Surrogate-model predictions

At the ML-HSE06 level, the nearest-neighbour configuration of the Cr_i defect and a single Ge atom replacing Si in α-quartz SiO2 (space group P3221) shows a pair binding energy (Ge_Si(0) + Cr_i(+2) → Ge_Si–Cr_i(+2)) of 0.11 eV.
At the estimated HSE06 level, Au on Ge's site next to F on Ge's site in zinc-blende SiGe (space group F-43m) (an ordered alloy) shows a binding energy (positive if they attract) (Au_Ge(-1) + F_Ge(0) → Au_Ge–F_Ge(-1)) of 1.29 eV.